Rough figures, taken from calculations and perturbed at random

Crystal	Space group	Case	Theory	Remark	Result
corundum (alumina)	-	carbon on the aluminum site complexed with carbon on the oxygen site	approximate HSE06 hybrid DFT	the host may rearrange around C_Al–C_O(+4); a level of C_Al–C_O may be missing	pairing energy for C_Al^{+1} + C_O^{+3} ⇌ (C_Al–C_O)^{+4} (energy cost of separating the pair) 2.92 eV
cubic gallium arsenide	-	beryllium on the gallium site complexed with a gallium monovacancy	approximate HSE06 hybrid DFT	Be_Ga–v_Ga can rearrange into a lower defect; v_Ga can rearrange into a lower defect	pairing energy for Be_Ga^{-1} + V_Ga^{-3} ⇌ (Be_Ga–V_Ga)^{-4} (energy cost of separating the pair) -0.35 eV
CuAu-type In0.5Ga0.5As	-	beryllium on the gallium site complexed with sulfur on the arsenic site, an ordered alloy	approximate HSE06 hybrid DFT	-	pairing energy for Be_Ga^{-1} + S_As^{+1} ⇌ (Be_Ga–S_As)^{0} (energy cost of separating the pair) 0.3 eV
ferroelectric orthorhombic hafnium oxide	-	zirconium on the hafnium site complexed with the hydrogen interstitial	approximate HSE06 hybrid DFT	-	pairing energy for Zr_Hf^{0} + H_i^{-1} ⇌ (Zr_Hf–H_i)^{-1} (energy cost of separating the pair) -0.13 eV
zinc-blende GaSb	F-43m	Te on Sb's site next to a vacancy of Sb	approximate HSE06 hybrid DFT	Te_Sb–v_Sb(0) can rearrange into a lower defect; the host may rearrange around Te_Sb–v_Sb(0); Te_Sb–v_Sb can rearrange into a lower defect; v_Sb can rearrange into a lower defect	pairing energy for neutral pair from neutral constituents (energy cost of separating the pair) 1.05 eV
wurtzite GaN	P63mc	In on Ga's site next to a vacancy of N	approximate HSE06 hybrid DFT	-	pairing energy for In_Ga^{0} + V_N^{0} ⇌ (In_Ga–V_N)^{0} (energy cost of separating the pair) 0.61 eV
BN	F-43m	Be on B's site next to Be on B's site	approximate HSE06 hybrid DFT	-	pairing energy for Be_B^{-1} + Be_B^{-1} + h⁺ ⇌ (Be_B–Be_B)^{-1} (energy cost of separating the pair) 0.46 eV
β-silicon carbide	-	oxygen on the carbon site complexed with phosphorus on the silicon site	approximate HSE06 hybrid DFT	-	pairing energy for O_C^{+2} + P_Si^{+1} ⇌ (O_C–P_Si)^{+3} (energy cost of separating the pair) -1.45 eV
bixbyite In2O3	Ia-3	C on O's site next to Hf on In's site	approximate HSE06 hybrid DFT	-	pairing energy for C_O^{+2} + Hf_In^{+1} + 3 e⁻ ⇌ (C_O–Hf_In)^{0} (energy cost of separating the pair) -0.16 eV
hafnium silicate (HfSiO4)	I4_1/amd, no. 141	silicon monovacancy complexed with the hydrogen interstitial	approximate HSE06 hybrid DFT	v_Si(-4) may not be converged; v_Si can rearrange into a lower defect	pairing energy for E_F at midgap (energy cost of separating the pair) 3.75 eV
beta-Ga2O3	C2/m	C on O's site next to Fe on Ga's site	approximate HSE06 hybrid DFT	-	pairing energy for C_O^{+3} + Fe_Ga^{0} ⇌ (C_O–Fe_Ga)^{+3} (energy cost of separating the pair) 1.06 eV
zinc-blende Si0.5Ge0.5	-	fluorine interstitial complexed with the hydrogen interstitial, an ordered alloy	approximate HSE06 hybrid DFT	F_i can rearrange into a lower defect	pairing energy for E_F at midgap (energy cost of separating the pair) 1.24 eV
ordered Hf0.5Zr0.5O2	Pc, no. 7	gallium on the hafnium site complexed with tungsten on the hafnium site, an ordered alloy	approximate HSE06 hybrid DFT	some electrons of Ga_Hf–W_Hf(-4) may be the host's own; some electrons of W_Hf(-3) may be the host's own; a level of Ga_Hf–W_Hf may be missing	pairing energy for Ga_Hf^{-1} + W_Hf^{-3} ⇌ (Ga_Hf–W_Hf)^{-4} (energy cost of separating the pair) 0.12 eV
zinc-blende cadmium telluride	-	cadmium–tellurium divacancy	approximate HSE06 hybrid DFT	-	pairing energy for E_F at the CBM (energy cost of separating the pair) 0.86 eV
2H-tungsten diselenide	P6_3/mmc, no. 194	oxygen on the selenium site complexed with phosphorus on the selenium site	approximate HSE06 hybrid DFT	-	pairing energy for O_Se^{0} + P_Se^{0} ⇌ (O_Se–P_Se)^{0} (energy cost of separating the pair) 0.21 eV
cubic boron arsenide	-	arsenic-on-boron antisite complexed with beryllium on the boron site	approximate HSE06 hybrid DFT	-	pairing energy for As_B^{+2} + Be_B^{-1} ⇌ (As_B–Be_B)^{+1} (energy cost of separating the pair) 0.65 eV
anatase TiO2	I41/amd	Al on Ti's site next to Nb on Ti's site	approximate HSE06 hybrid DFT	-	pairing energy for E_F at midgap (energy cost of separating the pair) 0.37 eV
zinc-blende GaP	F-43m	N on P's site next to S on P's site	approximate HSE06 hybrid DFT	the host may rearrange around N_P–S_P(-1)	pairing energy for E_F at the CBM (energy cost of separating the pair) 0.82 eV
2H-molybdenum disulfide	P6_3/mmc, no. 194	chlorine on the sulfur site complexed with fluorine on the sulfur site	approximate HSE06 hybrid DFT	Cl_S–F_S(+2) has its parts in two layers	pairing energy for Cl_S^{+1} + F_S^{+1} ⇌ (Cl_S–F_S)^{+2} (energy cost of separating the pair) -0.25 eV
IGZO (InGaZnO4)	P2/m, no. 10	nitrogen on the oxygen site complexed with silicon on the gallium site, an ordered alloy	approximate HSE06 hybrid DFT	the host may rearrange around N_O(+2)	pairing energy for N_O^{+2} + Si_Ga^{+1} ⇌ (N_O–Si_Ga)^{+3} (energy cost of separating the pair) -0.57 eV
β-silicon nitride	-	aluminum on the silicon site complexed with aluminum on the silicon site	approximate HSE06 hybrid DFT	-	pairing energy for Al_Si^{0} + Al_Si^{0} ⇌ (Al_Si–Al_Si)^{0} (energy cost of separating the pair) 0.17 eV
wurtzite AlN	P63mc	Ga on Al's site next to Ge on Al's site	approximate HSE06 hybrid DFT	-	pairing energy for Ga_Al^{0} + Ge_Al^{-1} ⇌ (Ga_Al–Ge_Al)^{-1} (energy cost of separating the pair) -0.1 eV
m-zirconia	-	niobium on the zirconium site complexed with the fluorine interstitial	approximate HSE06 hybrid DFT	Nb_Zr–F_i(+2) can rearrange into a lower defect; Nb_Zr–F_i(+2) is lower with its parts further apart; Nb_Zr–F_i can rearrange into a lower defect; the host may rearrange around Nb_Zr–F_i(+2); F_i(+1) can rearrange into a lower defect; F_i can rearrange into a lower defect	pairing energy for Nb_Zr^{+1} + F_i^{+1} ⇌ (Nb_Zr–F_i)^{+2} (energy cost of separating the pair) -0.69 eV
tetragonal SrTiO3	I4/mcm	Al on Ti's site next to Mg on Ti's site	approximate HSE06 hybrid DFT	sensitive to the host's soft mode; the perfect host can distort, which the reference lacks	pairing energy for Al_Ti^{-1} + Mg_Ti^{-2} ⇌ (Al_Ti–Mg_Ti)^{-3} (energy cost of separating the pair) -0.21 eV